Predictions of a model fitted to DFT for materials that may not exist (not first-principles results).

With ML-r2SCAN with HSE06's shift, we obtain for amorphous Ti23Sb23Se12S42 (at.%) (remark: a learned potential made the glass; this method failed a lab check) a predicted band gap energy by the Tauc method of 1.45 eV. With ML-r2SCAN with HSE06's shift, we obtain for amorphous Ge23Si19Te58 (at.%) (remark: a learned potential made the glass; this method failed a lab check) a predicted band gap energy by the Tauc method of 0.77 eV. With ML-r2SCAN with HSE06's shift, we obtain for amorphous Si41Mo32Ba27 oxynitride with 10% N (remark: a learned potential made the glass; this method failed a lab check) a predicted band gap energy by the Tauc method of 4.00 eV. With ML-r2SCAN with HSE06's shift, we obtain for amorphous As33Se22S45 (at.%) (remark: a learned potential made the glass; this method failed a lab check) a predicted band gap energy by the Tauc method of 1.89 eV. Calculations on amorphous HfO2–In2O3 (90.1 mol% HfO2, 9.9 mol% In2O3) with ML-r2SCAN with HSE06's shift (remark: a learned potential made the glass; this method failed a lab check) yield a predicted band gap energy by the Tauc method of 4.75 eV. Calculations on amorphous Ge29Se49S22 (at.%) with ML-r2SCAN with HSE06's shift (remark: a learned potential made the glass; this method failed a lab check) yield a predicted band gap energy by the Tauc method of 1.84 eV. Calculations on amorphous Al76Zn13Sr11 oxide with ML-r2SCAN with HSE06's shift (remark: a learned potential made the glass; this method failed a lab check) yield a predicted band gap energy by the Tauc method of 4.70 eV. With ML-r2SCAN with HSE06's shift, we obtain for amorphous Hf54B26Al20 oxide (remark: a learned potential made the glass; this method failed a lab check) a predicted band gap energy by the Tauc method of 5.77 eV.